About these data: all values are estimated by a machine-learned model of the named method and are neither calculated nor measured. Some random noise has been added.

With exchange and correlation described by ML-r2SCAN, the interface segregation energy (lowest-energy interface site minus semiconductor bulk site) for Be at a site normally held by Ge at the Ge(001) face beneath a layer of Ir (fcc) (remark: an idealized interface) is -1.0 eV.
At the ML-r2SCAN level, the best-site segregation energy for an interface between ScGa3 and Si(110) containing the P_Si substitutional defect (remark: an idealized interface) is about -0.85 eV.
The short answer is that the ML-r2SCAN dopant segregation energy for W at an interstitial site located at the Si(110)/Au boundary (remark: an idealized interface) is -1.5 eV.
The ML-r2SCAN+rVV10 data give the work of separation after relaxation for the Pb(001)/Sn-terminated Zr2SnC(0001) (211 MAX structure) interface with H at 1.09 monolayer coverage (remark: this method has passed no lab check, and failed one on pairs that react) as 0.61 J/m^2.
In ML-r2SCAN+rVV10, the work of separation associated with Pt(111) on ZrO2(001) (tetragonal zirconia structure) with F impurities at 1.0e15 cm⁻² trapped beneath the film (remark: this method failed a lab check: a work of adhesion's change between two substrates) is 1.7 J/m^2.
As for the titanium–lithium complex (Ti_i–Li_i) in α-germanium, the binding energy of the complex (positive means attraction) for neutral pair from neutral constituents with ML-HSE06 comes out at about 0.9 eV.
For As occupying one W site and an added Ag atom on top of the layer side by side in 1L WSe2, the binding energy (drop in energy from two distant neutral defects to one neutral pair) at the ML-HSE06 level of theory is about 1.6 eV.
For RuAl(110) on Hf-terminated SrHfO3(101) (orthorhombic perovskite structure) with an amount of H equivalent to 1/3 ML where the two meet (remark: this method failed a lab check: a work of adhesion's change between two substrates), the relaxed separation energy per unit area at the ML-r2SCAN+rVV10 level of theory is 1.5 J/m^2.
This section concerns Mg(0001) bonded to LiF(110) (rock salt structure) with 12.8 atoms of Cl per square nanometre in between (remark: not checked against measurements), whose relaxed adhesion energy (work per area to split the interface, minimized over which surface keeps the impurity) in ML-r2SCAN is about 0.58 J/m^2.
For 1L MoS2 with C occupying one S site sitting right next to a single Ni adatom (remark: all defects neutral), the ML-HSE06 pair binding energy is 2.4 eV.
Note that the ML-r2SCAN+rVV10 work of separation (relaxed, with the impurity staying on whichever surface gives the lower energy) for Pb(111) in contact with Ti-terminated Ti2AlC(0001) (211 MAX structure) across an interface containing 12.4 atoms/nm² of O (remark: this method has passed no lab check, and failed one on pairs that react) is 0.7 J/m^2.
Property: energy of segregation (dopant at the optimal interface site minus dopant in the semiconductor); system: B on a host lattice site at the Si(110) face beneath a layer of CoSi (remark: an idealized interface); ML-r2SCAN value: -0.3 eV.
Modelling Au(001) bonded to SiO2(110) (rutile structure) with 10.6 atoms of Cl per square nanometre in between (remark: this method failed a lab check: a work of adhesion's change between two substrates) with ML-r2SCAN+rVV10, one finds that the separation energy per unit area (after relaxation, impurity kept on the side that minimizes the energy) is 0.7 J/m^2.
Next is N-terminated Ta2N(-12-11) (ε-Fe2N structure) coated with Nb(110), with O at 1/2 monolayer coverage at the boundary (remark: this method has passed no lab check, and failed one on pairs that react), where ML-r2SCAN+rVV10 puts the relaxed interfacial work of separation at 3.1 J/m^2.
